Machine-learning estimates, not calculations

- HfW$_2$(111)/LiPd(0001) interface: ML-r2SCAN+rVV10 work of separation 4.45 J/m^2
- Pm-3m YbIn(100) on I4/mmm Mn2Au(001): ML-r2SCAN+rVV10 work of separation 2.63 J/m^2